# ML estimates (not calculations)

ML-HSE06 run on ZrAlAgSe2S2 (space group No. 122) (remark: without LO-TO splitting) finished: top zone-centre optical mode = 447 1/cm
ML-r²SCAN run on Ca4LaO5 (space group No. 87) (remark: without LO-TO splitting) finished: top zone-centre optical mode = 437 1/cm
ML-r2SCAN+U run on Ni5(TeO3)4Br2 (space group No. 15) (remark: without LO-TO splitting) finished: top zone-centre optical mode = 805 1/cm
ML-r2SCAN+rVV10 run on BaZnCl4 (space group Pnna) (remark: without LO-TO splitting) finished: top zone-centre optical mode = 315 1/cm
ML-r²SCAN run on Sr2N2S (space group No. 131) (remark: without LO-TO splitting) finished: top zone-centre optical mode = 1372 1/cm
ML-r²SCAN run on SrZnFe2As2F2 (space group P4mm) (remark: without LO-TO splitting) finished: top zone-centre optical mode = 322 1/cm
ML-HSEsol run on CuAuCl2 (space group R-3m) (remark: without LO-TO splitting) finished: top zone-centre optical mode = 366 1/cm
ML-r2SCAN0 run on Ta2O5 (space group No. 57) (remark: without LO-TO splitting) finished: top zone-centre optical mode = 984 1/cm
ML-r2SCAN0 run on PbVOF5 (space group No. 57) (remark: without LO-TO splitting) finished: top zone-centre optical mode = 1049 1/cm
ML-r²SCAN run on ordered PdTe0.5S1.5 (space group No. 14) (remark: without LO-TO splitting) finished: top zone-centre optical mode = 382 1/cm
ML-r²SCAN run on W2PtC2 (space group No. 139) (remark: without LO-TO splitting) finished: top zone-centre optical mode = 717 1/cm
ML-HSEsol run on CaZrN2 (space group No. 141) (remark: without LO-TO splitting) finished: top zone-centre optical mode = 551 1/cm